Machine-learning estimates, not calculations

cubic Sc2O3 [Ia-3], Mn on Sc's site next to interstitial Mn by estimated HSE06 (remark: shallow levels aren't counted) → Ec − ε(1−/0) 1.61 eV
alpha-Al₂O₃, Si–Na defect pair (Si_{O}–Naᵢ) by ML-estimated HSE06 → pairing energy (neutral pair from neutral constituents, > 0 is attractive) 4.69 eV